ML estimates (not simulated directly)

We ran ML-r2SCAN+rVV10 with HSE06 band edges on the Zr2Ni(110) (I4/mcm)/CdZnTe2(100) (P-4m2) [zincblende (110)] contact (remark: this method failed a lab check) and found that its n-SBH is 0.5 eV.